Within ML-r²SCAN+rVV10 with HSE06 band edges, the Sn vacancy in tetragonal thallium tin bromide (TlSn2Br5) (I4/mcm) (remark: further charges may be stable) is found to have an acceptor level (0/-1) above E_v of 0.7 eV.